Task: estimate the ML-r2SCAN, quasi-harmonic to first order result for tetragonal Co2BaSi2 (No. 139).
Answer: r2SCAN-calculated average linear thermal expansivity at T = 300 K 10.4 10⁻⁶/K

Task: estimate the ML-r2SCAN result for C4H8ClLiO2 (P212121).
Answer: mean linear CTE at 300 K 28.3 10⁻⁶/K

Task: estimate the ML-r2SCAN result for orthorhombic Nb3N5 (No. 63).
Answer: mean linear CTE at 300 K 4.7 10⁻⁶/K

Q: What does ML-r2SCAN, quasi-harmonic to first order give for tetragonal Co4Ge5 (No. 116)?
A: The r2SCAN-calculated average linear thermal expansivity at T = 300 K is 11.1 10⁻⁶/K.

Task: estimate the ML-r2SCAN+rVV10, quasi-harmonic to first order result for tetragonal Ni2Mn2LiSr (No. 107).
Answer: r2SCAN-calculated average linear thermal expansivity at T = 300 K 16.6 10⁻⁶/K

Task: estimate the ML-r2SCAN result for triclinic Y2CaGe4O12 (No. 1).
Answer: mean linear CTE at 300 K 4.9 10⁻⁶/K

Q: What does ML-r2SCAN, quasi-harmonic to first order give for FeCo2B (Pnma)?
A: The r2SCAN-calculated average linear thermal expansivity at T = 300 K is 10.0 10⁻⁶/K.

Task: estimate the ML-r2SCAN result for hexagonal Ti5Hf10Ge9S3 (No. 193).
Answer: mean linear CTE at 300 K 8.9 10⁻⁶/K

Task: estimate the ML-r2SCAN, quasi-harmonic to first order result for wakefieldite (VYO4).
Answer: r2SCAN-calculated average linear thermal expansivity at T = 300 K 3.6 10⁻⁶/K

Q: What does ML-r2SCAN, quasi-harmonic to first order give for monoclinic V3Mg4O7 (No. 12)?
A: The r2SCAN-calculated average linear thermal expansivity at T = 300 K is 9.4 10⁻⁶/K.

Task: estimate the ML-r2SCAN, quasi-harmonic to first order result for tetragonal NiLaP (No. 109).
Answer: r2SCAN-calculated average linear thermal expansivity at T = 300 K 10.1 10⁻⁶/K

Task: estimate the ML-r2SCAN, quasi-harmonic to first order result for Mg4Si23 (Pm-3n).
Answer: r2SCAN-calculated average linear thermal expansivity at T = 300 K 7.0 10⁻⁶/K

Q: What does ML-r2SCAN+rVV10 give for RbAcTiSe4 (P21/m)?
A: The mean linear CTE at 300 K is 19.6 10⁻⁶/K.

Task: estimate the ML-r2SCAN+rVV10 result for rhombohedral CoTe3 (No. 160).
Answer: mean linear CTE at 300 K 13.3 10⁻⁶/K

Q: What does ML-r2SCAN give for monoclinic Ti4NSe5 (No. 12)?
A: The mean linear CTE at 300 K is 13.4 10⁻⁶/K.

Task: estimate the ML-r2SCAN result for CaCl2·H2O (Pnma).
Answer: mean linear CTE at 300 K 24.2 10⁻⁶/K

Q: What does ML-r2SCAN, quasi-harmonic to first order give for tetragonal ZnPb3S4 (No. 121)?
A: The r2SCAN-calculated average linear thermal expansivity at T = 300 K is 13.4 10⁻⁶/K.

Task: estimate the ML-r2SCAN, quasi-harmonic to first order result for tetragonal Fe4Te2As4Rh5Au3 (No. 123).
Answer: r2SCAN-calculated average linear thermal expansivity at T = 300 K 14.2 10⁻⁶/K

Task: estimate the ML-r2SCAN, quasi-harmonic to first order result for cubic Co7Ru9 (No. 221).
Answer: r2SCAN-calculated average linear thermal expansivity at T = 300 K 8.9 10⁻⁶/K

Task: estimate the ML-r2SCAN, quasi-harmonic to first order result for CuBe4N3 (Pbam).
Answer: r2SCAN-calculated average linear thermal expansivity at T = 300 K 8.6 10⁻⁶/K

Task: estimate the ML-r2SCAN, quasi-harmonic to first order result for cubic Pd4Ir3Cu3Zn9Lu3 (No. 216).
Answer: r2SCAN-calculated average linear thermal expansivity at T = 300 K 13.2 10⁻⁶/K

Task: estimate the ML-r2SCAN, quasi-harmonic to first order result for rhombohedral RhTi2C (No. 166).
Answer: r2SCAN-calculated average linear thermal expansivity at T = 300 K 7.6 10⁻⁶/K

Task: estimate the ML-r2SCAN, quasi-harmonic to first order result for cubic AuAl3 (No. 229).
Answer: r2SCAN-calculated average linear thermal expansivity at T = 300 K 13.9 10⁻⁶/K

Task: estimate the ML-r2SCAN result for cubic Bi4Ag3La3 (No. 220).
Answer: mean linear CTE at 300 K 15.5 10⁻⁶/K

Q: What does ML-r2SCAN, quasi-harmonic to first order give for trigonal NdGeBO5 (No. 144)?
A: The r2SCAN-calculated average linear thermal expansivity at T = 300 K is 4.7 10⁻⁶/K.

Task: estimate the ML-r2SCAN, quasi-harmonic to first order result for orthorhombic Ni2CuCd2Zn (No. 43).
Answer: r2SCAN-calculated average linear thermal expansivity at T = 300 K 16.8 10⁻⁶/K

Q: What does ML-r2SCAN, quasi-harmonic to first order give for monoclinic AuBe2Ir5Hf2 (No. 5)?
A: The r2SCAN-calculated average linear thermal expansivity at T = 300 K is 7.3 10⁻⁶/K.

Task: estimate the ML-r2SCAN result for monoclinic Tl2GeWO5 (No. 8).
Answer: mean linear CTE at 300 K 13.0 10⁻⁶/K

Task: estimate the ML-r2SCAN+rVV10, quasi-harmonic to first order result for triclinic Ga3Cd3Al2As3Se3S3 (No. 1).
Answer: r2SCAN-calculated average linear thermal expansivity at T = 300 K 6.1 10⁻⁶/K

Q: What does ML-r2SCAN+rVV10 give for In9Ga3Sb4As8 (P-43m)?
A: The mean linear CTE at 300 K is 5.7 10⁻⁶/K.

Task: estimate the ML-r2SCAN, quasi-harmonic to first order result for orthorhombic Ta3BC2 (No. 63).
Answer: r2SCAN-calculated average linear thermal expansivity at T = 300 K 5.2 10⁻⁶/K

Task: estimate the ML-r2SCAN, quasi-harmonic to first order result for tetragonal OsBaK2O4 (No. 119).
Answer: r2SCAN-calculated average linear thermal expansivity at T = 300 K 15.8 10⁻⁶/K